Machine-learning estimates, not calculations

With estimated r2SCAN+rVV10, we obtain for cesium fluoride (100) (Fm-3m) on top of aluminum antimonide (100) (F-43m) an ideal work of separation (W_sep) of 0.77 J/m².